These calculated values have been blurred a little, so none is exact

approximate HSE06 run on monoclinic HfO2, Ti_Hf-Y_Hf complex finished: charge-neutral pair binding energy = 0.4 eV
approximate HSE06 run on wurtzite ZnO, Ag on Zn's site next to N on O's site finished: binding energy (positive if they attract) (Ag_Zn(-1) + N_O(0) → Ag_Zn–N_O(-1)) = 0.96 eV
approximate HSE06 run on HfZrO4 (Pc), O vacancy adjacent to substitutional F on the O site, an ordered alloy finished: charge-conserving binding energy for F_O(+1) + v_O(+2) → F_O–v_O(+3) = -0.21 eV
approximate HSE06 run on cubic BN, C_N substitution beside a Be_B substitution finished: binding energy for Be_B(-1) + C_N(-1) → Be_B–C_N(-2) = -1.81 eV